magnesium silver oxide MgAg3O4 (space group P2/m, no. 10) by ML-DFT-r2SCAN -> estimated Eg 0.00 eV